{"compound": "Mg1 Mn1 Ru1 V1", "space_group": "F4̄3m, #216", "method": "ML-r²SCAN", "remark": "probably metallic, and in good metals electrons carry most of the heat", "minimum lattice thermal conductivity [W/(m K)]": 1.06}
{"compound": "Al4 Be1 Cu8 O18", "space_group": "Pmmm, #47", "method": "ML-r2SCAN+U", "minimum lattice thermal conductivity [W/(m K)]": 1.93}
{"compound": "C₁₄H₂₁NO₂S", "space_group": "P1, #1", "method": "ML-r2SCAN+rVV10", "minimum lattice thermal conductivity [W/(m K)]": 1.06}
{"compound": "Au1 Ba2 Mg1 O4", "space_group": "P4/mmm, #123", "method": "ML-r²SCAN", "remark": "probably metallic, and in good metals electrons carry most of the heat", "minimum lattice thermal conductivity [W/(m K)]": 0.768}
{"compound": "AuCoAl4Si2", "space_group": "P4/mmm", "method": "ML-r²SCAN", "remark": "probably metallic, and in good metals electrons carry most of the heat", "minimum lattice thermal conductivity [W/(m K)]": 1.09}
{"compound": "Ba2 Cu2 Nb1 O8 Y1", "space_group": "C222₁, #20", "method": "ML-r²SCAN", "minimum lattice thermal conductivity [W/(m K)]": 1.24}
{"compound": "Ge1 Ni1 Te4", "space_group": "P2/m, #10", "method": "ML-r2SCAN+rVV10", "remark": "probably metallic, and in good metals electrons carry most of the heat", "minimum lattice thermal conductivity [W/(m K)]": 0.407}
{"compound": "Cr1 O6 Sb1 Sn1", "space_group": "P3̄1c, #163", "method": "ML-r2SCAN+U", "minimum lattice thermal conductivity [W/(m K)]": 1.79}